Neural-network predictions for possibly hypothetical materials

Task: estimate the ML-r²SCAN result for Al9 Ca1 Fe1 Mn1 (Cmme).
Answer: net magnetization 0.00 μB/atom